Compound  Method  Specific interface energy γ<sub>i</sub> [J m⁻²]
CoGa on AlN(0001)  ML-r²SCAN  1.8